These notes report only estimates from a machine-learned model of what the named methods would give, not calculations or measurements. Some random noise has been added.

If you need the best-site segregation energy for one H atom in an interstitial position at an interface site in the EuSi2/Si(001) stack (remark: an idealized interface), estimated r2SCAN gives about -1.5 eV.
Question: For an interstitial W atom in the interfacial region of Mo3Ge (A15)/SiGe(110) (remark: an idealized interface), what is the interface segregation energy (lowest-energy interface site minus semiconductor bulk site) in estimated r2SCAN? Answer: -3.1 eV.
Estimated r2SCAN puts the segregation energy per atom (most stable interface position minus a position inside the semiconductor) for an extra Co atom between lattice sites at the Sn/Si(111) interface (remark: an idealized interface) at about -1.53 eV.
If you need the dopant segregation energy (best interface site relative to the semiconductor interior, negative if the interface is preferred) for Zn on the Si sublattice at the interface between Lu and SiGe(001) (remark: an idealized interface), estimated r2SCAN gives -0.5 eV.
The estimated r2SCAN functional places the best-site segregation energy for an interstitial Pd atom placed at the Pt2Si (ThH2 type)-on-Si(111) interface (remark: an idealized interface) at -1.78 eV.
Modelling a single W interstitial at the interface of YB2 on Si(111) (remark: an idealized interface) with estimated r2SCAN, one finds that the segregation energy (minimum dopant energy over interface sites minus its energy within the semiconductor) is -1.4 eV.
Estimated bulk-to-interface segregation energy for W at an interstitial site placed at the ZrGe2-on-Ge(110) interface (remark: an idealized interface) (estimated r2SCAN): -2.47 eV.
The estimated r2SCAN result for the segregation energy per dopant atom of a single N interstitial located at the Si(111)/LaB6 (relaxed from COD 2104747) boundary (remark: an idealized interface) is -1.7 eV.
What does estimated r2SCAN give for the interface segregation energy (lowest-energy interface site minus semiconductor bulk site) of substitutional Sb on the Ge site placed at the amorphous SiO2-on-Ge(001) interface (remark: an idealized interface; a learned potential made the glass)? -0.3 eV.
Entry for the Se-on-Ge substitution at the RhGe/Ge(001) interface (remark: an idealized interface): estimated r2SCAN interfacial segregation energy (energy at the preferred interface site, taking the semiconductor interior as zero) = -2.4 eV.
For an extra Au atom between lattice sites at the Ge(111) face beneath a layer of TiSi (remark: an idealized interface), the dopant segregation energy expected from estimated r2SCAN is -2.9 eV.
The predicted dopant segregation energy (positive if the dopant prefers the semiconductor interior to every interface site) for the N interstitial in the interfacial region of Sn/Si(110) (remark: an idealized interface), using estimated r2SCAN, is -1.1 eV.
Estimated r2SCAN interfacial segregation energy (energy at the preferred interface site, taking the semiconductor interior as zero) for Sb on a host lattice site sitting between the GdSi film and the SiGe(001) surface (remark: an idealized interface): -2.6 eV.
For the Ta_i defect at the Si(110) face beneath a layer of EuSi2 (remark: an idealized interface), estimated r2SCAN gives the interfacial dopant segregation energy as -3.1 eV.
Within the estimated r2SCAN approximation, the bulk-to-interface transfer energy (dopant energy at the best interface site minus that in the semiconductor) for one Sc atom in an interstitial position at the interface of SiGe(110) with an overlayer of YSi (remark: an idealized interface) takes the value about -1.8 eV.
The segregation energy that estimated r2SCAN assigns to a single Zr interstitial at the interface that Si(110) forms with Er (remark: an idealized interface) is -2.23 eV.
